Machine-learning estimates:

| compound | functional | remark | work of separation [J m⁻²] |
|---|---|---|---|
| cubic HfO₂(111)/rhombohedral Ti₈C₅(011̄5) | ML-r²SCAN+rVV10 | this method failed a lab check | 2.47 |
| hexagonal Pd₂Si(112̄1)/monoclinic VS₄(111̄) | ML-r²SCAN+rVV10 | this method failed a lab check | 0.82 |
| rhombohedral CaCN₂(011̄2)/tetragonal BaMoO₄(101) | ML-r²SCAN+rVV10 | this method failed a lab check | 0.62 |
| I4/mmm Sr2TiO4(110) on I4/m CsAgO(110) | ML-r²SCAN+rVV10 | this method failed a lab check | 0.53 |
| tetragonal CuBSe₂(110)/cubic NbN(100) | ML-r²SCAN+rVV10 | this method failed a lab check | 0.90 |
| cubic LaSn₃(100)/cubic PrN(100) | ML-r²SCAN+rVV10 | this method failed a lab check | 1.26 |
| tetragonal Bi₂MgO₆(101)/tetragonal BaTiO₃(100) | ML-r²SCAN+rVV10 | this method failed a lab check | 1.72 |
| orthorhombic CaSO₄(001)/cubic Si(100) | ML-r²SCAN+rVV10 | this method failed a lab check | 0.43 |
| tetragonal Mn₂Au(110)/orthorhombic Cu₂GeTe₃(010) | ML-r²SCAN+rVV10 | this method failed a lab check | 1.43 |
| cubic YPtSb(110)/tetragonal CaWO₄(001) | ML-r²SCAN+rVV10 | this method failed a lab check | 0.79 |
| cubic NaBr(100)/cubic YPtSb(110) | ML-r²SCAN+rVV10 | this method failed a lab check | 0.55 |
| hexagonal InN(0001)A/cubic CaF₂(111) | ML-r²SCAN+rVV10 | this method failed a lab check | 0.78 |
| P-3m1 CaMg2Sb2(10-11) on Pnma NiSi(001), fit 4 | ML-r²SCAN+rVV10 | this method failed a lab check | 1.32 |
| orthorhombic SrSnO₃(001)/rhombohedral Ba₃W₂O₉(011̄2) | ML-r²SCAN+rVV10 | this method failed a lab check | 1.08 |
| rhombohedral InSe(0001)/cubic Lu₂O₃(100) | ML-r²SCAN+rVV10 | this method failed a lab check | 0.64 |
| tetragonal WSi₂(101)/tetragonal Bi₂OS₂(001) | ML-r²SCAN+rVV10 | this method failed a lab check | 1.06 |